Compound  Method  Remark  Work per unit area to separate the interface into two free surfaces [J/m2]
TiGa<sub>3</sub> (101)/ZnO (11-20)  ML-r2SCAN+rVV10  this method failed a lab check  1.95
CuS<sub>2</sub> (100)/PtSi (101)  ML-r2SCAN+rVV10  this method failed a lab check  1.43